These calculated values have been blurred a little, so none is exact

Task: estimate the approximate HSE06 result for substitutional Ti on the Al site and substitutional Si on the Al site on neighbouring sites in w-AlN.
Answer: equilibrium binding energy at mid-gap -0.63 eV

Q: What does approximate HSE06 give for a H atom at an interstitial site beside a missing Zr atom in monoclinic ZrO2 (remark: the host may rearrange around v_Zr–H_i(+1); the host may rearrange around v_Zr(0); v_Zr can rearrange into a lower defect)?
A: The binding energy evaluated at the host's own trapped hole's level is 0.77 eV.

Task: estimate the approximate HSE06 result for a complex of a single N atom replacing O and a single Al atom replacing Si at nearest-neighbour separation in zircon, ZrSiO4 (remark: Al_Si–N_O(+6) has rearranged away from the named sites; Al_Si–N_O(+6) may not be converged; N_O(+5) can rearrange into a lower defect; N_O(+5) may not be converged; the host may rearrange around N_O(+5)).
Answer: energy gain upon Al_Si(+1) + N_O(+5) → Al_Si–N_O(+6) 5.35 eV

Task: estimate the approximate HSE06 result for a complex of Ti at a site normally held by Mo and the H interstitial at nearest-neighbour separation in bulk 2H-MoS2.
Answer: E_B (neutral) 2.06 eV